Surrogate-model predictions

formula; method; remark; work of separation [J/m²]
ZrMo₂(111)/CaMg₂Sb₂(0001) interface; estimated r2SCAN+rVV10; this method failed a lab check: work of separation; 2.38
RuSi(100)/SrSi₆N₈(100) interface; estimated r2SCAN+rVV10; -; 2.58
Cu(111)/Bi₂Te₂Se(0001) interface; estimated r2SCAN+rVV10; this method failed a lab check: work of separation; 0.99
Ta(110) coating on Pd₂Si(112̄1); estimated r2SCAN+rVV10; this method has passed no lab check, and failed one on pairs that react; 4.04
P42/mbc PdSe(100) on R-3m TlErS2(0001); estimated r2SCAN+rVV10; -; 0.44
FeB(110)/GdSb(100) interface; estimated r2SCAN+rVV10; -; 2.32
Sr₃SnO(100)/Ni₃Si(110) interface; estimated r2SCAN+rVV10; -; 2.51
Ti₃SiC₂(0001)/Ru(0001) interface; estimated r2SCAN+rVV10; -; 5.28
Co₂FeAl(111)/Sm₂O₂S(0001) interface; estimated r2SCAN+rVV10; this method failed a lab check: work of separation; 2.53
Mn₂Au(001)/Cu₃Au(100) interface; estimated r2SCAN+rVV10; -; 2.81
LuS(100)/ZnO(112̄0) interface; estimated r2SCAN+rVV10; this method failed a lab check: work of separation; 2.26
K₂S(110)/ZnAl₂S₄(110) interface; estimated r2SCAN+rVV10; -; 0.65
I-42d AgGaS2(101) on Pnma SrHfO3(010); estimated r2SCAN+rVV10; -; 0.99
Pm-3m PdCu3(110) on 4H SiC(11-20); estimated r2SCAN+rVV10; this method failed a lab check: work of separation; 2.81
Zr(101̄1)/HfGe₂(021) interface; estimated r2SCAN+rVV10; -; 3.44
KTaO₃(110)/CaF₂(110) interface; estimated r2SCAN+rVV10; -; 1.14